Estimates for ideal, clean interfaces

Compound	Method	Remark	Work of interfacial separation [J m⁻²]
film of ZrGe2(010) on Fe4N(111)	estimated r2SCAN+rVV10	-	3.77
film of RbErS2(10-14) on Rb2ZnCl4(010)	estimated r2SCAN+rVV10	-	0.43
Fm-3m Co2FeAl(110) on Pnma SrHfO3(010)	estimated r2SCAN+rVV10	this method failed a lab check: work of separation	1.29
P212121 BeO2H2(001) on P3121 Te(10-10)	estimated r2SCAN+rVV10	-	0.27
P21/c LaTaO4(001) on P63/mmc WS2(0001)	estimated r2SCAN+rVV10	-	0.41
film of Ti8C5(01-12) on Li(110)	estimated r2SCAN+rVV10	-	1.55
film of NiB(110) on Ti2C(111)	estimated r2SCAN+rVV10	-	5.08
film of bcc W(110) on PtSn2(110)	estimated r2SCAN+rVV10	-	3.42
film of SiTe2(0001) on SrGa2Te4(110)	estimated r2SCAN+rVV10	this method failed a lab check: work of separation	0.39
film of Fe2B(001) on RuP2(010)	estimated r2SCAN+rVV10	this method failed a lab check: work of separation	3.54
film of LiGa(100) on K3Bi(0001)	estimated r2SCAN+rVV10	this method failed a lab check: work of separation	0.63
film of CuGaSe2(101) on Ba2HfS4(110)	estimated r2SCAN+rVV10	-	0.65